| Compound | Space group | Theory | Remark | Result |
|---|---|---|---|---|
| moly disilicide(001) slab | I4/mmm, No. 139 | an ML model of the study of adsorption in HSE06+D4 (starting from r2SCAN's structures) | - | ΔE_ads of H (HSE06-D4) -0.59 eV |
| amorphous Ca63Sc32Y5 oxide | - | ML-r2SCAN+rVV10 | a learned potential made the glass | dens. 3.30 g/cm3 |
| barium strontium calcium silicide BaSrCa₂Si₂ | Fdd2, No. 43 | ML-r²SCAN | - | bulk modulus K 31.5 GPa |
| GaAs (100)/MgSiN₂ (010) | - | ML-r2SCAN+rVV10 | this method failed a lab check | work of separation 1.50 J/m2 |
| caesium peroxide(123) slab | Immm, No. 71 | ML-r²SCAN | - | ionization energy 1.71 eV |
| zirconium molybdenum oxide ZrMoO₄ | C2/c, No. 15 | ML-PBEsol+U | - | high-frequency relative permittivity 7.03 |
| Ta₃Sb on top of Ga₂AsSb (001) | - | ML-r2SCAN with HSE06 band edges | this method failed a lab check | electron injection barrier 0.22 eV |
| intermetallic Mn₂Ni₉Ga(001) slab | P4/mmm, No. 123 | ML-r²SCAN | - | electron work function 4.46 eV |